# Surrogate-model predictions for materials that may not exist (not simulated directly)

We ran an ML model of the study of adsorption in HSE06+D4 (starting from r2SCAN+rVV10's structures) on rhombohedral Ni$_2$SiP$_3$(0001) surface in R$\bar{3}$, no. 148 and found that its O adsorption energy (HSE06+D4) is 0.24 eV. We ran ML-RPBE on rhombohedral WRu$_4$Ga$_3$(01$\bar{1}$2) surface in R$\bar{3}$m, no. 166 and found that its chlorine adsorption energy calculated with the RPBE functional is -1.13 eV.